GdH9C7O9 in Fm-3m by ML-r²SCAN and r²SCAN+rVV10 -> static dielectric constant 4.56
Cs2NiF6 in Fm-3m by ML-r²SCAN+U and HSE06 -> static dielectric constant 4.52
KLi3S2 in C2/m by ML-DFT-r2SCAN -> static dielectric constant 8.1
RbYO2 in R-3m, no. 166 by ML-DFT-r2SCAN -> static dielectric constant 14.2
Fe2Mn2O7 in P-1, no. 2 by ML-DFT-r2SCAN -> static dielectric constant 19.5
Li3Ag9Te2S4 in P2/c, no. 13 by ML-DFT-r2SCAN -> static dielectric constant 20.8
Y2H2Br3Cl in C2 by ML-r²SCAN and r²SCAN+rVV10 -> static dielectric constant 7.8
Mg2NbNiPO8 in Pc, no. 7 by ML-r²SCAN+U and HSE06 -> static dielectric constant 12.9
ScBi3B2O9 in R-3, no. 148 by ML-DFT-r2SCAN -> static dielectric constant 32.7
KNaGdScS4 in P21/m, no. 11 by ML-HSEsol -> static dielectric constant 13.2
NaReSiO6 in P21 by ML-r²SCAN and HSE06 -> static dielectric constant 5.97
Nb2FeCuPdO8 in R3m, no. 160 by ML-PBEsol+U -> static dielectric constant 51.1
lanthanum orthoniobate in Cmme, no. 67 by ML-DFT-r2SCAN -> static dielectric constant 23.9
ordered Mg2SrHf2.5Ti0.5O9 in P-3m1, no. 164 by ML-DFT-r2SCAN -> static dielectric constant 28.9
Po9Ge3N8O12 in Cm by ML-DFT-r2SCAN -> static dielectric constant 31.6
V4SiGeTe2O12 in P-1 by ML-r²SCAN+U and HSE06 -> static dielectric constant 10.6